Estimates, from a fitted model

# ML-estimated shear wave velocity [km·s⁻¹]; ML-estimated ΔH_f [eV/atom]; ML-estimated elastic modulus E [gigapascals]
W4Mo10Ta | 3.1 -0.04 350
Ba0.42Ni4Sb8.1Sn3.9 | 2.4 -0.27 109
Ca3K4Ge2P6 | 2.6 -0.77 43.0
Eu2B (space group Fd-3m) | 1.6 -0.29 36.4
Bi2Sr2Ba2O | 2.0 -1.64 56
Ni2SiH2O5 | 3.7 -1.78 132
Fe12P7O2 | 3.8 -0.67 255
Sr3Si4Ru2O14 | 3.4 -2.82 134
B0.001N0.999 | 0.9 0.03 2.89
RbAl13 | 3.3 -0.03 78
Cs0.05Na0.95F | 3.1 -2.98 66
Sr2GeO4 | 3.0 -2.86 109
Ti0.7V0.3 | 2.5 0.00 83
Ca2.99Mg0.01Fe1.9Al0.1Si3O12 | 4.8 -3.00 220
MgGe | 2.8 -0.21 77
Ba0.92Ni4Sb0.84Sn11.16 | 2.2 -0.30 98